Estimates, from a fitted model

Columns: ML-estimated relative permittivity; ML-estimated mean atomic volume [Å³]; ML-estimated energy gap [electronvolts]; ML-estimated room-temperature thermal conductivity [W/(cm K)]
Sr1.99Ba0.01YNbSm0.016O6.032 29.1, 14.1, 3.9, 0.0245
Ca0.98Ni1.02C2O6 7.5, 10.4, 4.5, 0.0490
niobium samarium cadmium oxide (Nb6Sm2CdO19) 32.7, 12.6, 3.6, 0.0148
indium gallium nitride (In0.05Ga0.95N) 10.0, 11.7, 3.1, 0.470
triclinic IrP2.8As0.2O9 (P-1) 4.99, 13.0, 3.2, 0.0480
barium indium aluminum oxide (BaInAlO4) 12.0, 15.4, 4.0, 0.0279
lutetium scandium gallium oxide (Lu2Sc2Ga2O9) 13.0, 12.1, 5.2, 0.052
Ge3O9SrZr 9.9, 14.4, 5.2, 0.0220